Values estimated by a neural network for materials that may not exist (not simulated directly)

amorphous Si52Al43Lu5 oxide / ML-r²SCAN (remark: a learned potential made the glass) / zero-frequency dielectric constant: 5.81